InCr2Al3O9 (C2/c), (2 0 1)-oriented surface
functional: ML-r2SCAN+U
specific surface energy: 1.59 J/m²

amorphous Ge58S36Hf6 oxide
functional: ML-r2SCAN+rVV10
remark: a learned potential made the glass
E: 50.6 GPa

a-La–Ta–W–O (21.6 at.% La, 10 at.% Ta, 2.7 at.% W and 65.6 at.% O)
functional: ML-r2SCAN with HSE06's shift
remark: a learned potential made the glass; this method failed a lab check
predicted Tauc gap energy ET: 4.73 eV

CaMnP2O7 (Imma), F on O's site
functional: ML-r2SCAN with HSE06 band edges
remark: further charges may be stable
(+/0) CTL above the VBM: 3.51 eV

RbSrI3 (P4/nmm)
functional: ML-r2SCAN, averaged at 300 K, over all directions
avg. mh*: 2.40 m_0

SrS(100) (Fm-3m) on CsPbBr3(010) (Pnma)
functional: ML-r2SCAN+rVV10
remark: this method failed a lab check
separation work: 0.62 J/m²

Gd4Si2O7S3 (I41/amd)
functional: ML-r²SCAN
predicted band gap Eg: 2.58 eV

WScMgLiO6 (P21)
functional: ML-r2SCAN, quasi-harmonic to first order
direction-averaged linear expansion coefficient αL(300 K) computed with the r2SCAN functional: 11.8 10⁻⁶/K

Ge3MoN3 (P21/c)
functional: ML-HSE06
predicted band gap Eg: 0.00 eV

Zr3Rh on amorphous HfO2
functional: ML-r²SCAN
remark: a learned potential made the glass; this method failed a lab check
EWF: 3.49 eV

Cs2Ba2SbP (Cmm2)
functional: ML-r2SCAN+rVV10
rigidity modulus: 6.8 GPa

TiGaTeSeSCl (P-3m1), (0001)-oriented surface
functional: ML-r2SCAN+D4
work function φ: 6.11 eV

Ti3PbO7 (P21/m), hydrogen interstitial (H_i), in the growth that favours it most
functional: ML-r2SCAN with HSE06 band edges
remark: further charges may be stable
defect formation energy with EF halfway between the VBM and CBM: 0.30 eV

Bi3YN4 (Cm)
functional: ML-r²SCAN
ε∞ (r2SCAN): 10.0

PbTiO3/Na0.5Ag0.5NbO3 on SrTiO3(001)
functional: an ML model of a dielectric-dependent hybrid + spin-orbit coupling
remark: this method failed a lab check
conduction band discontinuity ΔEc (positive if higher in Na0.5Ag0.5NbO3): -0.37 eV

AgNaRbAs (P21/m)
functional: ML-r2SCAN+rVV10
hole eff. mass: 1.54 m_0